SrYMg2Ag8 (space group No. 160) by ML-r2SCAN meta-GGA → elastic constant (C13) 51 GPa
NbNi12Sb3 (space group No. 123) by ML-r2SCAN meta-GGA → elastic constant (C13) 149 GPa
Sr3La3Cu2Si6 (space group No. 164) by ML-r2SCAN meta-GGA → elastic constant (C13) 33 GPa
RbMg2Sc2Ag2Au11 (space group No. 191) by ML-r2SCAN meta-GGA → elastic constant (C13) 42 GPa
ordered WAs2Te1.5Se0.5 (space group No. 6) by ML-r2SCAN meta-GGA → elastic constant (C13) 14 GPa
CuCr5Se8 (space group No. 12) by ML-r2SCAN meta-GGA → elastic constant (C13) 44 GPa
HfTaNi3Pd2Se6 (space group No. 164) by ML-r2SCAN meta-GGA → elastic constant (C13) 59 GPa
Ba2Ni3OAg4 (space group No. 140) by ML-r2SCAN meta-GGA → elastic constant (C13) 55 GPa
PdZr4Rh5 (space group No. 123) by ML-r2SCAN meta-GGA → elastic constant (C13) 148 GPa
MoZnAu (space group No. 14) by ML-r2SCAN meta-GGA → elastic constant (C13) 125 GPa
Ti4IrCo5 (space group No. 95) by ML-r2SCAN meta-GGA → elastic constant (C13) 137 GPa
MgBeZn (space group No. 38) by ML-r2SCAN meta-GGA → elastic constant (C13) 36 GPa